However they are worded, all statements below give machine-learned estimates of the named method's results, not calculations or measurements. Some random noise has been added.

In the case of Ba(110)/VC(110) (rock salt structure) with 0.67 ML of H between film and substrate (remark: this method has passed no lab check, and failed one on pairs that react), the relaxed work of separation from estimated r2SCAN+rVV10 is about 2.13 J/m2.
According to estimated r2SCAN, the interface segregation energy (lowest-energy interface site minus semiconductor bulk site) for the F interstitial in the interfacial region of Hf2Si (CuAl2 type)/Ge(001) (remark: an idealized interface) equals -1.7 eV.
We report the estimated r2SCAN segregation energy (energy change on moving the dopant from inside the semiconductor to its most stable interface site) for an extra O atom between lattice sites at the junction of Ru and Si(110) (remark: an idealized interface) as about -0.6 eV.
With exchange and correlation described by estimated r2SCAN+rVV10, the relaxed separation energy per unit area for the Sb(0001)/Hf-ended HfB2(0001) (aluminium diboride structure) junction incorporating an amount of B equivalent to 2.00 ML (remark: this method has passed no lab check, and failed one on pairs that react) is about 1.22 J/m².
Note on SiGe with Zr on the Ge sublattice sitting right next to the O_i defect: pair dissociation energy (energy needed to split the neutral pair into isolated neutral defects) with estimated HSE06 is 2.1 eV.
Here the neutral-pair binding energy (positive when the pair is more stable than its separate neutral parts) for a defect pair in Ga2O3 (C2/m) with Zn at an interstitial site next to the W interstitial is given by estimated HSE06 as -0.7 eV.
Q: What is the estimated r2SCAN interfacial dopant segregation energy for Ti at an interstitial site at the amorphous TaYO4/Si(001) interface (remark: an idealized interface; a learned potential made the glass)? A: 0.2 eV.
With estimated HSE06, the binding energy (separated minus paired, all defects neutral) for Te on a host lattice site as a nearest neighbour of an interstitial Zn atom in Si (Fd-3m) is 0.30 eV.
For a system consisting of the Nb(110)/YB-ended aluminium diboride-type YB2(11-21) junction incorporating N at a coverage of 0.92 ML (remark: not checked against measurements), the estimated r2SCAN relaxed separation work is 2.5 J/m².
The value we adopt for the estimated r2SCAN work of adhesion (energy per area to part the interface into relaxed surfaces, leaving the impurity where the energy is lower) of the interface between CuPd(110) and monoclinic tungsten trioxide-type WO3(010) containing 12.6 atoms/nm² of Al (remark: not checked against measurements) is 1.69 J/m2.
Estimated HSE06 | the nearest-neighbour configuration of substitutional Sr and the Co interstitial in Si (Fd-3m) (remark: all defects neutral) | defect-pair binding energy | 2.3 eV
Estimated HSE06 | one H atom in an interstitial position trapped by a vacancy decorated with two P on adjacent substitutional sites in Si (Fd-3m) (remark: all defects neutral) | stepwise interstitial binding energy | 2.4 eV
The entry for N on a host lattice site as a nearest neighbour of a single Hf atom replacing Ge in germanium records the estimated HSE06 binding energy (separated minus paired, all defects neutral) as 2.6 eV.
The estimated HSE06 number for the capture energy (drop in energy on adding one neutral interstitial to the neutral cluster) of a single Hf interstitial added to a complex of one vacancy and three B on adjoining lattice sites in Si (Fd-3m) is 5.1 eV.
The table lists the estimated HSE06 pairing energy (isolated neutral defects minus neutral pair, positive if bound) for one Y atom in place of a host Hf atom in the first coordination shell of an interstitial N atom in Hf0.5Zr0.5O2 in hafnia's polar orthorhombic form, with Hf and Zr in alternate (001) planes as 1.55 eV.
With the estimated HSE06 functional, the pairing energy (isolated neutral defects minus neutral pair, positive if bound) for a single Co interstitial and a single In atom replacing Si on neighbouring sites in SiGe, ordered as zinc blende (the real alloy is random) works out to 1.2 eV.
Based on estimated r2SCAN, the interface segregation energy for Ga substituting for Si placed at the Pd-on-Si(001) interface (remark: an idealized interface) is estimated at -0.66 eV.
In estimated r2SCAN, the segregation energy per atom (most stable interface position minus a position inside the semiconductor) associated with one vanadium atom in an interstitial position sitting between the Hf5Si3 (Mn5Si3 type) film and the Ge(001) surface (remark: an idealized interface) is -2.61 eV.
